Machine-learning estimates for possibly hypothetical materials (not simulated directly).

ML-r2SCAN with HSE06's shift gives glassy Lu0.61Hf0.23Al0.16O1.5N0.08 (remark: a learned potential made the glass; this method failed a lab check) an estimated optical band gap Eg from the Tauc plot of 4.67 eV. ML-r2SCAN with HSE06's shift gives glassy Ti33As27Te22S18 (remark: a learned potential made the glass; this method failed a lab check) an estimated optical band gap Eg from the Tauc plot of 1.49 eV. ML-r2SCAN with HSE06's shift gives glassy Ge39S27Si25Te9 (remark: a learned potential made the glass; this method failed a lab check) an estimated optical band gap Eg from the Tauc plot of 0.85 eV. ML-r2SCAN with HSE06's shift gives glassy Si0.64Ca0.23Zr0.13O0.9N0.58 (remark: a learned potential made the glass; this method failed a lab check) an estimated optical band gap Eg from the Tauc plot of 4.07 eV.